Approximate values from a learned model for possibly hypothetical materials (not calculations).

We ran ML-r²SCAN+rVV10 on Rb<sub>7</sub>Zn<sub>3</sub>Ag<sub>3</sub>Pt<sub>2</sub>Cl<sub>24</sub> [P2<sub>1</sub>/m, #11] and found that its hole mass is 3.15 m_e.
When NaBMo<sub>4</sub>O<sub>14</sub> [P2<sub>1</sub>/c, #14] is calculated with ML-DFT (r2SCAN), the hole mass is 7.5 m_e.
We ran ML-r²SCAN+rVV10 on SiH<sub>30</sub>C<sub>20</sub>NO<sub>6</sub> [R-3, #148] and found that its hole mass is 15.1 m_e.
When CsTl<sub>2</sub>ZnF<sub>5</sub> [I4/mcm, #140] is calculated with ML-DFT (r2SCAN), the hole mass is 1.48 m_e.